Estimates, from a fitted model

For each compound: ML-estimated bulk modulus B [gigapascals]; ML-estimated Debye temperature [K]; ML-estimated Young's modulus [GPa]; ML-estimated highest phonon frequency [cm⁻¹]
ZnH2 (zinc hydride) is 23.2, 330, 39.4, 1800
Nb5Ni2As6 is 156, 380, 208, 320
AlW3 is 271, 430, 383, 360
GdP4 is 67, 350, 93, 490
Cs4Ga2O5 is 43.3, 210, 44.2, 670
Ta2SnO is 165, 240, 152, 480
YSe0.98S0.02 (space group Fm-3m) is 83, 250, 89, 220
In0.3773Fe0.1617Nb3Te4 is 73, 220, 90, 280
Ag15Si4 is 100, 230, 92, 250
ZrVSrC is 83, 330, 113, 600
Rb4Ge24 is 53, 260, 75, 260
KLa2HO3 is 66, 330, 91, 1000
Ce(Fe2O)2 is 131, 360, 151, 480
LuHg3S2Cl5 is 23.4, 140, 27.0, 400
Cs2W2O7 (cesium ditungstate) is 39.6, 220, 56, 960
TaCu3 is 165, 320, 171, 240